Properties predicted by machine learning for known or invented materials (not calculations):

| Crystal | Space group | System | Theory | Remark | Result |
|---|---|---|---|---|---|
| a-(TiO$_{2}$)$_{0.679}$(Ta$_{2}$O$_{5}$)$_{0.133}$(Al$_{2}$O$_{3}$)$_{0.079}$(ZrO$_{2}$)$_{0.109}$ | - | - | ML-r²SCAN with HSE06's shift | a learned potential made the glass; this method failed a lab check | predicted E$_{Tauc}$ 4.19 eV |
| Al2CoPd6Pt7 | R-3m | (10-14) surface | ML-r2SCAN | - | work function φ 4.93 eV |
| Ba$_{3}$Pd$_{4}$In$_{4}$ | Immm | - | ML-r2SCAN | - | K$_{0}$ 56 GPa |
| Au4Pt11Hg2Ga12Te2 | R-3m | - | ML-r²SCAN+rVV10 | - | predicted electronic band gap 0.00 eV |